Li2Hg2OsO6 (C2/m, monoclinic) by ML-r2SCAN -> effective hole mass 2.63 m0
RbAlTeS (P1, triclinic) by ML-HSE06+D3 -> static relative permittivity 7.5